{"compound": "IrSeBrCl", "space_group": "Pnma", "method": "ML-r2SCAN+rVV10", "hole mass [m_e]": 2.6}
{"compound": "trigonal U3SBr4Cl3", "space_group": "P3m1, #156", "method": "ML-r2SCAN+rVV10", "hole mass [m_e]": 19}
{"compound": "TlSrI2Cl", "space_group": "Cmcm", "method": "ML-r2SCAN+rVV10", "hole mass [m_e]": 1.4}
{"compound": "tetragonal BiPO4", "space_group": "I-4, #82", "method": "ML-r2SCAN", "hole mass [m_e]": 2.1}
{"compound": "tetragonal PN4H8I", "space_group": "P4/nbm, #125", "method": "ML-r2SCAN+rVV10", "hole mass [m_e]": 2.8}
{"compound": "triclinic CaGa2SiS6", "space_group": "P1, #1", "method": "ML-r2SCAN", "hole mass [m_e]": 2.5}
{"compound": "Cs2EuBr4", "space_group": "I4/mmm", "method": "ML-r2SCAN+rVV10", "hole mass [m_e]": 20}
{"compound": "orthorhombic Gd5B3O12", "space_group": "I212121, #24", "method": "ML-r2SCAN", "hole mass [m_e]": 6}
{"compound": "monoclinic Cs2CeBr4Cl2", "space_group": "C2/m, #12", "method": "ML-r2SCAN+rVV10", "hole mass [m_e]": 2.4}
{"compound": "cubic Be8Te7S", "space_group": "F-43m, #216", "method": "ML-r2SCAN+rVV10", "hole mass [m_e]": 0.4}
{"compound": "Al2S2ICl", "space_group": "Cm", "method": "ML-r2SCAN+rVV10", "hole mass [m_e]": 1.1}
{"compound": "monoclinic CuBH28C30N5Cl4", "space_group": "P2/c, #13", "method": "ML-r2SCAN+rVV10", "hole mass [m_e]": 9}
{"compound": "cubic Cs2AgScBr6", "space_group": "Fm-3m, #225", "method": "ML-r2SCAN+rVV10", "hole mass [m_e]": 1.0}
{"compound": "H4Fe2O5", "space_group": "P21/c", "method": "ML-r2SCAN+U", "hole mass [m_e]": 5}
{"compound": "monoclinic C6H14N2", "space_group": "P21/c, #14", "method": "ML-r2SCAN+rVV10", "hole mass [m_e]": 4}
{"compound": "K7Hf6NbTe2S15", "space_group": "P21", "method": "ML-r2SCAN+rVV10", "hole mass [m_e]": 2.5}